Estimates from a network trained on simulations for possibly hypothetical materials:

Compound, Space group, Method, Estimated change in the smallest direct energy gap per unit volumetric strain [eV]
CaH20C21N3O10, C2, ML-r2SCAN+rVV10, 0.7
Ba2YInO5, Cmc21, ML-r²SCAN, -1.7
Se6SnTe2, C2/m, ML-r2SCAN+rVV10, 1.4
Ni12H12MgN12, P-1, ML-r2SCAN+rVV10, 1.5
Cs3Mo2O8, C2/c, ML-r2SCAN+U, 0.2
double perovskite Ca2MnO6W, -, ML-r2SCAN+U, 6.1
NiGeF6, R-3, ML-r2SCAN+U, -1.5
Ba6Co2NaO16V3, P-1, ML-r2SCAN+U, 1.9
Bi8Te3Se9, P-3m1, ML-r2SCAN+rVV10, 3.8
Li18MnCo2O12, P422, ML-r2SCAN+U, 0.6
BaCdS3Zn, Pnma, ML-r2SCAN+rVV10, -0.6
BiBr3O3Sr3, Pnma, ML-r²SCAN, 1.6
Au3LiS5, P63/mmc, ML-r2SCAN+rVV10, 1.9
BeCdMg4Se4Te2, I-42m, ML-r2SCAN+rVV10, -3.6
Fr2Nb2S11V2, P21/m, ML-r2SCAN+rVV10, 0.7
C30H24Br6N4O8Zn2, P-1, ML-r2SCAN+rVV10, 0.6
AlCaO6Ru, P312, ML-r²SCAN, 0.1
CuO10V2W2, P-1, ML-r²SCAN, 1.7
MgOSeZn, P3m1, ML-r²SCAN, -3.9
Ag2AlBS4, I-4, ML-r²SCAN, -3.4
Cs5Ce2Gd3Hg5Te15, P1, ML-r2SCAN+rVV10, 1.0
F6MoZn, P-1, ML-r2SCAN+U, 0.2
GdGa2TaO6, C2/c, ML-r2SCAN+U, -1.9
CaO9P2VZn, Pnma, ML-r2SCAN+U, 0.6